Machine-learning estimates, not calculations

GeO2 [P42/mnm], Pt in interstitial configuration with charge 0, rutile | ML-estimated r2SCAN | hopping barrier for long-range diffusion 0.78 eV
ZnO, substitutional P on the O sublattice diffusing with a O vacancy [+1], wurtzite | surrogate r2SCAN | activation energy for migration 1.78 eV
Ta [Im-3m], Be_Ta–V_Ta complex, bcc | estimated r2SCAN | diffusion barrier 0.92 eV
HfO2 [P21/c], Cu atom at an interstitial site, q = 0, monoclinic | ML-HSE06 | diffusion barrier 1.93 eV
ZnTe, interstitial Mn with charge +1, zinc-blende | ML-r2SCAN | activation energy for migration 0.32 eV
InGaZnO4, mobile interstitial Co with charge +1, ordered crystalline | ML-estimated r2SCAN | activation energy for migration 0.54 eV
4H-SiC, +1 state of interstitially diffusing Zr | surrogate r2SCAN | rate-limiting migration barrier 2.27 eV
In2O3 [Ia-3], vacancy-assisted W on In sites (with V_In) carrying total charge 0, bixbyite | surrogate r2SCAN | rate-limiting migration barrier 3.3 eV
rock-salt MgO, Pt on interstitial sites carrying total charge +2 | ML-estimated r2SCAN | migration energy 1.24 eV
Ge, diffusing Ni interstitials in the +1 charge state, diamond-cubic | surrogate r2SCAN | migration barrier 0.13 eV
LaAlO3, S interstitial in the -2 charge state, rhombohedral | ML-estimated HSE06 | long-range migration barrier 1.28 eV
YOF [R-3m], migration of interstitial Pd, rhombohedral, charge 0 | ML-estimated r2SCAN | long-range migration barrier 1.32 eV
θ-Al2O3, Se_O–V_O pair carrying total charge +2 | ML-predicted r2SCAN | long-range migration barrier 3.22 eV
AlN [P63mc], Fe on interstitial sites [+3], wurtzite | ML-estimated r2SCAN | hopping barrier for long-range diffusion 2.01 eV
Ag, S substituting Ag and migrating via a Ag vacancy, fcc | ML-r2SCAN | migration barrier 0.69 eV
YF3 [Pnma], interstitially diffusing Au in charge state +3, orthorhombic | ML-predicted r2SCAN | long-range migration barrier 1.99 eV
ZnS [F-43m], Pt migration by the interstitial mechanism, zinc-blende, charge +2 | ML-HSE06 | activation energy for migration 0.98 eV
WS2 [P63/mmc], vanadium migration by the interstitial mechanism, bulk 2H, charge +1 | surrogate r²SCAN | migration barrier 1.23 eV
CaF2 [Fm-3m], Re migration by the interstitial mechanism, fluorite-type, charge +1 | ML-predicted r2SCAN | diffusion barrier 1.71 eV
Al, Cd_Al–V_Al pair, fcc | ML-predicted r2SCAN | diffusion barrier 0.77 eV
Si, H on the Si site paired with a Si vacancy [-1], diamond-cubic | estimated r2SCAN | hopping barrier for long-range diffusion 1.87 eV
InP, diffusing Mo interstitials in charge state +2, zinc-blende | ML-estimated r2SCAN | diffusion barrier 1.19 eV
GaN [P63mc], migration of interstitial Cr, wurtzite, charge +2 | surrogate r2SCAN | rate-limiting migration barrier 1.36 eV
cubic BN, Pt interstitial, q = 0 | ML-r2SCAN | rate-limiting migration barrier 1.61 eV